Machine-learned estimates follow: all values approximate what the named method would give, and none is a calculation or measurement. Some random noise has been added.

Here the pair dissociation energy (energy needed to split the neutral pair into isolated neutral defects) for substitutional H on the O site with substitutional Se on the O site as its nearest neighbour in SrTiO3 is given by estimated HSE06 as 0.4 eV.
For a system consisting of hexagonal La2O3 with the Hf-on-La substitution sitting right next to Al at a site normally held by La (remark: all defects neutral), the estimated HSE06 pair binding energy is about 0.53 eV.
Estimated HSE06 | the defect formed when a vacancy on the Si sublattice captures a single S interstitial in SiO2 (P3221) | pair binding energy (energy of the isolated neutral defects minus that of the neutral pair) | 8.2 eV
For Li occupying one Zn site and Co at an interstitial site side by side in zinc-blende ZnS (remark: all defects neutral), the defect-pair binding energy expected from estimated HSE06 is about 3.3 eV.
Based on estimated HSE06, the neutral-pair binding energy for a pair of adjacent defects in monolayer MoTe2 comprising one N atom in place of a host Mo atom and one vanadium atom adsorbed on the sheet is estimated at about 3.37 eV.
Within the estimated HSE06 approximation, the binding energy (drop in energy from two distant neutral defects to one neutral pair) for the first-neighbour pair formed by the P_W substitutional defect and the W vacancy in monolayer WS2 takes the value 1.4 eV.
